Estimates, from a fitted model

Each compound, then its ML-estimated fundamental gap [electronvolts]
Te0.7Se0.3 is 0.71
Cd₀.₉₁Zn₀.₀₉O is 2.59
EuLiCl₃ is 3.48
InSe₁.₄₈Sn₀.₅₂ is 0.96
GeAsRu (Pmn21) is 0.54
Fe₂V₃BO₁₂ is 2.17
FeGaO₅Sr₂ is 2.29
Te₃O₇Cl₄ is 2.86
La₀.₈₇Gd₀.₁₃VO₄ is 3.52
Na0.83Li0.17VO3 is 2.87
CsTe₃YbZn is 1.44
SnInTe is 0.48
Y₂EuSe₄ (Pnma) is 1.71
PbTe₀.₅Se₀.₂₄₅S₀.₁₀₅O₀.₁₅ is 0.45
BiNdSeSO is 0.57
CsGa5Hg4S12 is 2.62
Zn₃CuGa₆Te₁₂S is 1.38
BaSrZn₀.₈₅Co₀.₁₅WO₆ is 2.76
NaI2Cl3 is 2.12
Sr2SbAsS5 is 1.89
K₂Pd₀.₉₂Cd₀.₀₈Br₄ is 1.74
DyAgTe₀.₆S₁.₄ is 1.86
Sn₃ZnCs₄TeSe₈ is 1.80
SnGaKS₄ is 2.81